orthorhombic In4Sc3Y [Pmma]
functional: ML-DFT-PBEsol
room-temperature resistivity: 37.9 μΩ cm

tetragonal Mg2BaSr [I4/mmm], (107) surface plane
functional: ML-DFT-r2SCAN
E_surf: 0.50 J m⁻²

amorphous Al95Ta5 oxide
functional: ML-DFT-r2SCAN
remark: a learned potential made the glass
estimated bandgap with tail states: 4.11 eV

hexagonal Nb2O [P6_3/mmc]
functional: ML-DFT-r2SCAN
bulk modulus B0: 233 GPa

Pm-3m FeNi3(110)/Pbam PbZrO3(100) stack, lattice match 2
functional: ML-r2SCAN+rVV10
remark: this method failed a lab check
work per unit area to separate the interface into two free surfaces: 1.47 J m⁻²

GaSb with an a-Cd0.5Lu0.5O1.07P0.12 overlayer
functional: ML-r2SCAN with hybrid band edges
remark: a learned potential made the glass; this method failed a lab check
conduction band discontinuity ΔEc (positive if higher in Cd0.5Lu0.5O1.07P0.12): 0.53 eV

P-4m2 CdZnTe2(100) [zincblende (110)]/Pnma Cs2S(001) heterointerface
functional: ML-r2SCAN+rVV10 with HSE06 band edges
valence band discontinuity ΔEv (positive if higher in CdZnTe2): 0.09 eV

orthorhombic Cr3TeSe2 [Cmcm], (101) surface plane
functional: ML-r2SCAN+rVV10
work function: 4.43 eV

Cu4Ag2Ge3Se3S6 [Cc]
functional: ML-DFT-HSE06
high-frequency relative permittivity: 8.1

a-Al0.7Si0.23Ti0.07Ox
functional: ML-DFT-HSE06
remark: a learned potential made the glass
estimated bandgap with tail states: 4.57 eV

Mn3TiSe6 [R3], (02-21) surface
functional: ML-DFT-r2SCAN
E_surf: 0.43 J m⁻²

trigonal SnPt3Tl2S6 [P-3m1]
functional: ML-r2SCAN+rVV10
remark: without LO-TO splitting
ω_max(Γ): 351 cm^-1

TiRu on diamond(111)
functional: ML-r2SCAN with HSE06 band edges
remark: this method failed a lab check
Ec − EF at the interface: 4.14 eV

bilayer TaF4
functional: ML-r2SCAN+rVV10
remark: this method failed a lab check
energy per unit area required to separate the layers: 0.444 J m⁻²

a-Ti0.54Nb0.36Y0.1Ox
functional: ML-DFT-r2SCAN
remark: a learned potential made the glass
εs: 27.7

trigonal NbCrLi4O6 [P-3m1]
functional: ML-DFT-HSE06
estimated band gap: 3.92 eV

crystalline MoTc/a-HfO2 interface
functional: ML-DFT-r2SCAN
remark: a learned potential made the glass
W_sep (unrelaxed): 2.55 J m⁻²

amorphous SiO2/HfO2 interface modified by an oxide layer of 50 at.% Be and 50 at.% Ta on a cation basis
functional: ML-DFT-r2SCAN
remark: a learned potential made the glass; this method failed a lab check; the HfO2 is largely crystalline
ΔVT: 0.017 V

cubic AlCo6Mg8 [Pm-3m]
functional: ML-DFT-r2SCAN
estimated band gap: 0.00 eV

monoclinic C7Li5MgNO5 [Cc]
functional: ML-r2SCAN+rVV10
hole effective mass: 8.9 m0

P41212 SiO2(101) on I-42d CuInSe2(101)
functional: ML-r2SCAN+rVV10 with HSE06 band edges
valence band discontinuity ΔEv (positive if higher in SiO2): -3.69 eV

orthorhombic TlAgBaSe3 [Pnma]
functional: ML-DFT-r2SCAN
hole effective mass: 1.11 m0

a-Zn0.48Te0.19W0.17Zr0.16Ox
functional: ML-DFT-r2SCAN
remark: a learned potential made the glass
εs: 16.0

monoclinic Ca5BaSb4 [C2/m]
functional: ML-r2SCAN+rVV10
ΔHf: -1.16 eV per atom